Approximate values: calculated results with some random noise added.

Approximate HSE06 puts the Eb for EF at the CBM (isolated defects minus complex) for the F_O–H_i complex in rutile tin dioxide at -0.13 eV.
Within the approximate r2SCAN approximation, the Eb for (Ca_Ga–Cd_Ga)^{×} from Ca_Ga^{×} + Cd_Ga^{×} (isolated defects minus complex) for the Ca_Ga–Cd_Ga complex in gallium nitride takes the value about 0.3 eV.
Note that the approximate r2SCAN+rVV10 with HSE06 band edges conduction band offset (PtSeS relative to WSeS) for PtSeS/WSeS bilayer is about -0.6 eV.
Modelling F on O's site next to a vacancy of Hf in HfO2 (Pca21) (remark: F_O–v_Hf can rearrange into a lower defect) with approximate r2SCAN, one finds that the lowest energy found relative to the nearest-neighbour configuration for defects 4.34 Å apart in charge state -3 is about 1.2 eV.
In the case of a PbTiO3(110) (Pm-3m)/Bi2Te3(0001) (R-3m) heterostructure, the conduction band offset (PbTiO3 relative to Bi2Te3) from approximate r2SCAN+rVV10 with HSE06 band edges is about 2.1 eV.
For La on Hf's site next to interstitial H in monoclinic HfO2 (P21/c), the approximate r2SCAN Eb for (La_Hf–H_i)′′ from La_Hf′ + H_i′ (isolated defects minus complex) is about 0.23 eV.
For InSe/ZrNI bilayer, the approximate r2SCAN+rVV10 with HSE06 band edges conduction band offset (InSe relative to ZrNI) is about 0.01 eV.
System: substitutional P on Si site 3 (3 Ni, 2 Ge and 1 Si neighbors) in plane 1 of the amorphous Ni0.50(Si,Ge)0.50/Si0.5Ge0.5 interface (sample 3); functional: approximate HSE06 + spin-orbit coupling; ΔΦBn: -0.11 eV.
With approximate r2SCAN+rVV10 with HSE06 band edges, the hole Schottky barrier for a Nb2Se3(10-1) (P2_1/m) contact on La2O3(0001) (P-3m1) (remark: this method failed a lab check: a barrier's change between two metals on one substrate) is about 2.5 eV.
Q: What is the approximate r2SCAN+rVV10 with HSE06 band edges valence band offset (MgAl2Se4 relative to ZnTiO3) for a MgAl2Se4(0001) (R-3m)/ZnTiO3(0001) (R-3) heterostructure? A: about 1.36 eV.
Going by approximate r2SCAN, the upper-bound migration barrier for 3D percolation for interstitial silicon diffusion in bulk 2H-tungsten disulfide (neutral charge state) should be 2.48 eV.
With exchange and correlation described by approximate HSE06 + spin-orbit coupling, the ΔΦBn for Si0.5Ge0.5 contacted by an amorphous Ti0.50(Si,Ge)0.50 film containing gallium on germanium site 9 (adjacent to 5 Ti, 1 Ge and 2 Si, sample 4) is -0.1 eV.
Checked the approximate HSE06 impurity energy at the interface relative to the Si interior for the Si0.75Ge0.25/Si(110) heterojunction with Pb on an interfacial Ge or Si site (1.19 x 10^14 cm^-2) (remark: the alloy is an ordered stand-in) and got about 0.0 eV.
For a system consisting of Ca(111) on Y2Si2O7(111), the approximate r2SCAN+rVV10 with HSE06 band edges electron Schottky barrier is 1.09 eV.
